{"compound": "orthorhombic Ag2 Br2 Hg1 Te1", "space_group": "Cmc2₁", "system": "(310) face", "method": "ML-r2SCAN meta-GGA", "ionization energy [eV]": 5.92}